Surrogate-model predictions

| formula | symmetry | case | method | result |
|---|---|---|---|---|
| sapphire (Al$_2$O$_3$) | - | Al vacancy adjacent to the O self-interstitial (V$_{\mathrm{Al}}$–O$_{\mathrm{i}}$) | ML-HSE06 | binding energy E$_b$ for neutral defects (> 0 is attractive) 2.57 eV |
| Si | - | Cu interstitial defect adjacent to a Ni interstitial defect (Cu$_{\mathrm{i}}$–Ni$_{\mathrm{i}}$) | ML-estimated HSE06 | binding energy E$_b$ for Cu$_{\mathrm{i}}^{+}$ + Ni$_{\mathrm{i}}^{0}$ -> (Cu$_{\mathrm{i}}$-Ni$_{\mathrm{i}}$)$^{+}$ (> 0 is attractive) 0.12 eV |
| C | Fd-3m | interstitial Cl next to interstitial Ni | ML-predicted HSE06 | binding energy E$_b$ for neutral defects (> 0 is attractive) 1.85 eV |
| GaAs | - | As vacancy adjacent to a Mn interstitial defect (V$_{\mathrm{As}}$–Mn$_{\mathrm{i}}$) | ML-predicted HSE06 | binding energy E$_b$ for E$_F$ = E$_v$ + E$_g$/2 (> 0 is attractive) 1.6 eV |